Q: What does ML-r²SCAN+rVV10 give for CuPd(110) on a ScB2(10−11) substrate (remark: this method failed a lab check)?
A: The separation work is 3.53 J/m2.

Task: estimate the ML-r²SCAN+rVV10 result for Ga(010) on a BaSO4(001) substrate (remark: this method failed a lab check).
Answer: separation work 0.33 J/m2

Task: estimate the ML-r²SCAN+rVV10 result for CuZn(110) on a rutile-type GeO2(101) substrate (remark: this method failed a lab check).
Answer: separation work 1.39 J/m2

Q: What does ML-r²SCAN+rVV10 give for Tl(0001) on ZnTiO3(0001) (ilmenite structure) (remark: this method failed a lab check)?
A: The separation work is 0.73 J/m2.

Q: What does ML-r²SCAN+rVV10 give for Cd(0001) on a La2SiO5(100) substrate (remark: this method failed a lab check)?
A: The separation work is 0.71 J/m2.

Q: What does ML-r²SCAN+rVV10 give for Pb(111) on a VB(111) substrate (remark: this method failed a lab check)?
A: The separation work is 1.79 J/m2.

Q: What does ML-r²SCAN+rVV10 give for Ga(010) on a Si-terminated W5Si3(110) substrate (remark: this method failed a lab check)?
A: The separation work is 2.20 J/m2.

Q: What does ML-r²SCAN+rVV10 give for Ru(0001) on an α-cristobalite-type SiO2(001) substrate (remark: this method failed a lab check)?
A: The separation work is 2.26 J/m2.

Task: estimate the ML-r²SCAN+rVV10 result for Pt(111) on NiGe(011) (MnP structure) (remark: this method failed a lab check).
Answer: separation work 3.16 J/m2

Q: What does ML-r²SCAN+rVV10 give for Ca(001) on a Zr-terminated Zr2SnC(0001) substrate (remark: this method failed a lab check)?
A: The separation work is 1.92 J/m2.

Q: What does ML-r²SCAN+rVV10 give for Tl(0001) on a baddeleyite-type HfO2(001) substrate (remark: this method failed a lab check)?
A: The separation work is 0.54 J/m2.

Task: estimate the ML-r²SCAN+rVV10 result for Co(0001) on a RuO2(110) substrate (remark: this method failed a lab check).
Answer: separation work 2.59 J/m2

Q: What does ML-r²SCAN+rVV10 give for Ag(111) on an α-cristobalite-type SiO2(001) substrate (remark: this method failed a lab check)?
A: The separation work is 1.28 J/m2.

Q: What does ML-r²SCAN+rVV10 give for V(110) on a WSi2(110) substrate (remark: this method failed a lab check)?
A: The separation work is 5.14 J/m2.

Q: What does ML-r²SCAN+rVV10 give for TiAl(101) on a LaGaO3(120) substrate (remark: this method failed a lab check)?
A: The separation work is 2.09 J/m2.

Q: What does ML-r²SCAN+rVV10 give for AgMg(110) on an AlF3(11−20) substrate (remark: this method failed a lab check)?
A: The separation work is 0.48 J/m2.